Task: estimate the ML-r²SCAN result for Ta2RuGa8 [No. 12].
Answer: transverse sound velocity 2.61 km/s